# Output of a DFT surrogate for materials that may not exist (not calculations)

ML-r²SCAN+U run on CaMo2O4 (Pnma) finished: elastic shear modulus = 75 GPa
ML-r²SCAN+rVV10 run on Cu3Au(111) coating on YF3(111) (remark: this method failed a lab check) finished: work of separation = 0.53 J/m²
ML-r²SCAN run on Co7Ge2 (Cmcm, orthorhombic) finished: average linear thermal expansivity at T = 300 K = 14.2 ×10⁻⁶ K⁻¹
ML-r²SCAN run on CaIn2Sn2(100) slab (P4/nmm, tetragonal) finished: WF = 3.89 eV
ML-GW (G0W0 from HSE06) run on H4PbO4 (Cmcm, orthorhombic) finished: predicted bandgap = 4.05 eV
ML-r²SCAN+rVV10 with HSE06 band edges run on orthorhombic Al4CO4(110)/rhombohedral MoS2(0001) heterointerface finished: barrier height for holes going from Al4CO4 to MoS2 = -1.30 eV
ML-HSE run on amorphous Sb25Ge10Si6Se59 (remark: a learned potential made the glass) finished: predicted band gap (tail states excluded) = 2.09 eV
ML-DD-RSH-CAM run on Ca4GeP4 (P42/nmc), interstitial H (remark: further charges may be stable) finished: (0/+1) charge transition level above the VBM = 0.89 eV
ML-HSE run on LaHgO2Cl (P2_1/m, monoclinic) finished: electronic part of the relative permittivity (ε_el) = 3.89
ML-r²SCAN run on Ti2TaVC4(20-1) slab (P2/m, monoclinic) finished: surface energy per unit area = 1.66 J/m²
ML-r²SCAN run on BaLaGaZrO6 (R3, rhombohedral) (remark: without LO-TO splitting) finished: maximum zone-center phonon frequency (no LO-TO splitting) = 742 cm^-1
ML-r²SCAN run on MgPdSb (F-43m, cubic), Mg_Sb–Sb_Mg double antisite, charge: 0 finished: total energy change on exchanging the positions of two nearby atoms = 1.55 eV
ML-r²SCAN+rVV10 run on Ra10Be2Zn3As10 (Amm2, orthorhombic) finished: E_f = -1.00 eV/atom
an ML model of a learned potential run on amorphous Al18Ga7Se65S10 finished: density = 3.80 g/cm^3
an ML model of a learned potential run on amorphous As61Y23Sc16 oxide finished: density = 4.09 g/cm^3
ML-r²SCAN+rVV10 run on KAsSe4 (Pca21) finished: hole eff. mass = 2.32 m₀